Y₂BiF₁₁ (yttrium bismuth fluoride) (Ibam) / ML-r²SCAN / longitudinal elastic wave velocity (v_l): 5.33 km s⁻¹
intermetallic Ti₂InPb (P4/mmm) / ML-r²SCAN / longitudinal elastic wave velocity (v_l): 4.27 km s⁻¹
Si₅Bi₅As₂Se₈ (Cm) / ML-r²SCAN+rVV10 / longitudinal elastic wave velocity (v_l): 2.69 km s⁻¹
SrCa2In4Ni8Pt (P-1) / ML-r²SCAN / longitudinal elastic wave velocity (v_l): 4.33 km s⁻¹
Cr3Ni8Ge3Ir7 (P1) / ML-r²SCAN / longitudinal elastic wave velocity (v_l): 5.17 km s⁻¹
Sr₄AsSe₂ (Cmcm) / ML-r²SCAN / longitudinal elastic wave velocity (v_l): 4.07 km s⁻¹
intermetallic Mg₄Al₄Pd₂Au (C2/m) / ML-r²SCAN / longitudinal elastic wave velocity (v_l): 5.05 km s⁻¹
intermetallic Y₂Mg₁₇ (P6₃/mmc) / ML-r²SCAN / longitudinal elastic wave velocity (v_l): 6.07 km s⁻¹
intermetallic Sc₂RuGa₃ (P6₃/mmc) / ML-r²SCAN / longitudinal elastic wave velocity (v_l): 5.68 km s⁻¹
Li₃InF₆ (lithium indium fluoride) (Pna2₁) / ML-r²SCAN / longitudinal elastic wave velocity (v_l): 5.01 km s⁻¹
Bi₆Y₃La₃Cl₃O₂₀ (P1) / ML-r²SCAN / longitudinal elastic wave velocity (v_l): 4.39 km s⁻¹
Y4BiSb2S (P2/m) / ML-r²SCAN+rVV10 / longitudinal elastic wave velocity (v_l): 4.55 km s⁻¹
La5Co2 (C2/c) / ML-r²SCAN / longitudinal elastic wave velocity (v_l): 2.78 km s⁻¹
PdB₄ (palladium boride) (Immm) / ML-r²SCAN / longitudinal elastic wave velocity (v_l): 7.98 km s⁻¹
Sr₅VFe₂B₈ (strontium vanadium iron boride) (P6₃/mmc) / ML-r²SCAN / longitudinal elastic wave velocity (v_l): 5.56 km s⁻¹
AgVF₇ (silver vanadium fluoride) (P2₁/c) / ML-r²SCAN+rVV10 / longitudinal elastic wave velocity (v_l): 3.21 km s⁻¹
SPt₂Ge₂ (P4/nmm) / ML-r²SCAN / longitudinal elastic wave velocity (v_l): 3.97 km s⁻¹
BaGa2Al2 (P4/nmm) / ML-r²SCAN / longitudinal elastic wave velocity (v_l): 4.69 km s⁻¹
CuAg7Zn4 (P-1) / ML-r²SCAN / longitudinal elastic wave velocity (v_l): 3.90 km s⁻¹
Mg₂PdP (magnesium palladium phosphide) (Cmcm) / ML-r²SCAN+rVV10 / longitudinal elastic wave velocity (v_l): 5.25 km s⁻¹
Sc3RuIr2Ga3 (P-62m) / ML-r²SCAN / longitudinal elastic wave velocity (v_l): 4.73 km s⁻¹
LiSiB₆ (Cmce) / ML-r²SCAN / longitudinal elastic wave velocity (v_l): 10.46 km s⁻¹
intermetallic SrRhSn₄ (Pmma) / ML-r²SCAN / longitudinal elastic wave velocity (v_l): 3.58 km s⁻¹
intermetallic Mg₂Pd₂Ga₃ (C2/m) / ML-r²SCAN / longitudinal elastic wave velocity (v_l): 4.76 km s⁻¹